Values estimated by a neural network

1. glassy Al2O3-doped SrO (17.6 mol% Al2O3): ML-r²SCAN+rVV10 (remark: a learned potential made the glass) cation coordination number (mean) 5.4
2. glassy Al2O3-TiO2 (39.9 mol% Al2O3, balance TiO2): ML-r²SCAN+rVV10 (remark: a learned potential made the glass) cation coordination number (mean) 5.1
3. glassy Ti0.79Sr0.21O1.79: ML-r²SCAN+rVV10 (remark: a learned potential made the glass) cation coordination number (mean) 6.0
4. glassy Al2O3-ZrO2-TiO2 (31.4 mol% TiO2 and 25.8 mol% Al2O3, balance ZrO2): ML-r²SCAN+rVV10 (remark: a learned potential made the glass) cation coordination number (mean) 5.6
5. glassy Mg0.36Bi0.25Si0.2Al0.19OxNy (N/(N+O) = 0.08): ML-r²SCAN+rVV10 (remark: a learned potential made the glass) cation coordination number (mean) 4.6
6. glassy Nb2O5-HfO2-TiO2 (34.2 mol% Nb2O5 and 14.8 mol% TiO2, balance HfO2): ML-r²SCAN+rVV10 (remark: a learned potential made the glass) cation coordination number (mean) 5.9
7. glassy Ti0.78Y0.22O1.89: ML-r²SCAN+rVV10 (remark: a learned potential made the glass) cation coordination number (mean) 6.0
8. glassy Hf0.94Ba0.06O1.94: ML-r²SCAN+rVV10 (remark: a learned potential made the glass) cation coordination number (mean) 6.5
9. amorphous Zr61Al25Fe14 oxynitride with 29% N: ML-r²SCAN+rVV10 (remark: a learned potential made the glass) cation coordination number (mean) 5.5
10. glassy La0.79Si0.21O1.605: ML-r²SCAN+rVV10 (remark: a learned potential made the glass) cation coordination number (mean) 6.2
11. amorphous Hf72Ni17Y11 oxide: ML-r²SCAN+rVV10 (remark: a learned potential made the glass) cation coordination number (mean) 6.2
12. amorphous Ta62Zn23La15 oxide: ML-r²SCAN+rVV10 (remark: a learned potential made the glass) cation coordination number (mean) 5.7